# ML estimates for known or invented materials (not calculations)

At the ML-r2SCAN+rVV10 level, CuLa2PSe2 [I-4m2, #119] (remark: without LO-TO splitting) shows a top optical phonon of 264 cm-1.